At the ML-r²SCAN with HSE06 band edges level, a RhTe/Ga2AsSb (110) Schottky contact (remark: this method failed a lab check) shows a p-type Schottky barrier height of 0.15 eV.
At the ML-DFT-r2SCAN level, Cr3Cu2SbSe8 (space group R-3m, #166) shows a Debye temp. of 292 K.
According to ML-DFT-r2SCAN, Ba4NbO8Rh (space group Cmmm, #65) has an A^U of 0.275.
According to ML-DFT-r2SCAN, LaO4Ta3W (space group I4mm, #107) has a total DOS at the Fermi energy calculated with SOC of 0.306 per eV per atom.